Machine-learned estimates follow: all values approximate what the named method would give, and none is a calculation or measurement. Some random noise has been added.

The ML-r2SCAN+rVV10 number for the relaxed adhesion energy (work per area to split the interface, minimized over which surface keeps the impurity) of the Cu(001)/rutile-type MgF2(110) interface after the addition of C at a coverage of 1/2 ML (remark: this method failed a lab check: a work of adhesion's change between two substrates) is about 0.54 J/m².
In this work, the relaxed separation energy per unit area for a layer of Pt(111) on a substrate of baddeleyite-type ZrO2(001) with a sheet density of 2.8e14 F atoms per cm² sandwiched between them (remark: this method failed a lab check: a work of adhesion's change between two substrates) at the ML-r2SCAN+rVV10 level is 1.70 J/m2.
The entry for P at a site normally held by Si placed at the GdSi-on-SiGe(110) interface (remark: an idealized interface) records the ML-r2SCAN segregation energy (minimum dopant energy over interface sites minus its energy within the semiconductor) as -1.4 eV.
The ML-HSE06 number for the pair binding energy of interstitial Hf adjacent to substitutional P on the O site in La2O3 (P-3m1) (remark: all defects neutral) is about 4.0 eV.
For interstitial Zn at the plane of contact between Ni5Ga3 and Si(001) (remark: an idealized interface), ML-r2SCAN gives the best-site segregation energy as -1.97 eV.
Method: ML-HSE06; property: binding energy; structure: a defect pair in SiGe, ordered as zinc blende (the real alloy is random) with Br substituting for Si next to a single Cd atom replacing Ge (remark: all defects neutral); value: 2.72 eV.
Next is a complex of a single C interstitial and one B atom in place of a host Si atom at nearest-neighbour separation in SiGe (F-43m), where ML-HSE06 puts the pair binding energy (energy of the isolated neutral defects minus that of the neutral pair) at 1.6 eV.
In the case of the TaC/Si(110) interface with a substitutional Sn atom (remark: an idealized interface), the best-site segregation energy (interface minus semiconductor interior) from ML-r2SCAN is -0.7 eV.
The entry for the ZrW2/Si(001) interface with a single Co interstitial (remark: an idealized interface) records the ML-r2SCAN segregation energy as about -2.9 eV.
For the 1NN complex of a single La atom replacing Ge with one Mn atom in an interstitial position in SiGe, ordered as zinc blende (the real alloy is random), the complex binding energy (sum of the two neutral formation energies minus that of the neutral pair) expected from ML-HSE06 is about 2.1 eV.
The ML-r2SCAN number for the energy of segregation (dopant at the optimal interface site minus dopant in the semiconductor) of a substitutional Se atom at the buried interface of YSi-covered SiGe(001) (remark: an idealized interface) is -4.2 eV.
In ML-r2SCAN, the energy of segregation (dopant at the optimal interface site minus dopant in the semiconductor) associated with interstitial vanadium at the interface of YGa2 on Si(001) (remark: an idealized interface) is about -1.7 eV.
ML-r2SCAN dopant segregation energy for the N interstitial at the interface between Pd2Si (Fe2P type) and SiGe(110) (remark: an idealized interface): -0.82 eV.
For a complex of substitutional Re on the Sr site and W on the Sr sublattice at nearest-neighbour separation in tetragonal SrTiO3, the binding energy (neutral pair relative to its separate neutral parts, positive if bound) at the ML-HSE06 level of theory is 1.2 eV.
Using ML-HSE06, we find that the pair binding energy (neutral charge states, negative if unbound) for the S monovacancy and the Mo adatom side by side in monolayer WS2 is about 2.7 eV.
Question: For a vacancy with two Bi and one Si on neighbouring lattice sites in germanium (remark: all defects neutral), what is the cumulative binding energy in ML-HSE06? Answer: 3.43 eV.
